Predictions of a model fitted to DFT for known or invented materials (not simulated directly):

We ran ML-GW (G0W0@r²SCAN) on Li3MnAsO6 (C2) and found that its estimated direct gap Eg^dir is 4.6 eV. We ran ML-r²SCAN+rVV10 shifted to the HSE06 gap on Ge24H24B2O6 (P-1) and found that its estimated optical absorption onset relative to Eg is 0.16 eV. When Fm-3m Al(100) on F-43m GaAs(111)B, fit 3 is calculated with ML-r²SCAN+rVV10 with HSE06 band edges (remark: this method failed a lab check), the barrier height ΦBp is 0.5 eV. We ran ML-r2SCAN on Ti₄Mg₃N₄ (No. 164) and found that its absorption cross section per unit volume of a small sphere in water from 400 to 700 nm is 23 μm²/μm³. When InMgPt₄ (No. 123) is calculated with ML-r2SCAN, the K/G is 2.9. When Ti₂Tl₂O₇ (No. 14) is calculated with ML-r²SCAN shifted to the HSE06 gap, the refractive index n (λ = 589 nm) is 2.4. When Co₂AsO₄Br (No. 11) is calculated with ML-r²SCAN+U, the Curie-Weiss temperature θCW is -30 K. We ran ML-HSE06 + SOC on Si0.71875Ge0.28125/GaAs on InP(001) and found that its estimated energy gap of Si₀.₇₁₈₇₅Ge₀.₂₈₁₂₅ is 0.39 eV. When La₄Sn₉PH₁₇C₃O₆ (No. 15) is calculated with ML-r2SCAN, the r2SCAN gap without SOC is 1.5 eV. When Cu₂AlYSr₂O₇ (No. 46) is calculated with ML-r2SCAN, the energy separation to the next conduction band of the same spin is 0.0 eV. When WFeGa₂O₆ (No. 1) is calculated with ML-r²SCAN+U and HSE06, the maximum effective transverse piezoelectric coefficient e31,f is 1.3 C/m2. We ran ML-r²SCAN+rVV10 shifted to the HSE06 gap on Al₄InAs₅ (No. 119) and found that its refractive index at 589 nm for light polarized along c is 3.3.